Estimates from a network trained on simulations (not simulated directly)

YMoGe3 [C2/c] was studied in ML-r2SCAN, where its electron-phonon resistivity at 300 K equals 93 μΩ cm.

B2 Co5 Ta2 Zn1 [P4/mbm] was studied in ML-r2SCAN, where its electron-phonon resistivity at 300 K equals 51 μΩ cm.

Within ML-r2SCAN, CoIn4 [Im-3m] is found to have an electron-phonon resistivity at 300 K of 20.8 μΩ cm.

Within ML-PBEsol, Zr$_{2}$PdPt [Pnma, orthorhombic] is found to have an electron-phonon resistivity at 300 K of 70 μΩ cm.

Nd$_{6}$BaN$_{4}$ [I4/mmm, tetragonal] was studied in ML-r2SCAN, where its electron-phonon resistivity at 300 K equals 69 μΩ cm.

Ba$_{4}$Sr$_{4}$CaAg$_{4}$ [Aem2, orthorhombic] was studied in ML-PBEsol + spin-orbit coupling, where its electron-phonon resistivity at 300 K equals 82 μΩ cm.

Within ML-r2SCAN, Hf$_{14}$Ta$_{7}$Ni$_{23}$Ag$_{7}$B$_{6}$N$_{14}$ [P6$_{3}$/mmc, hexagonal] is found to have an electron-phonon resistivity at 300 K of 64 μΩ cm.

Within ML-PBEsol + spin-orbit coupling, L12 NbRh$_{3}$ is found to have an electron-phonon resistivity at 300 K of 8.6 μΩ cm.